Formula	Method	Density [g/cm³]
amorphous As$_{40}$Sb$_{14}$Ge$_{4}$Se$_{29}$Te$_{13}$	an ML model of a learned potential	4.86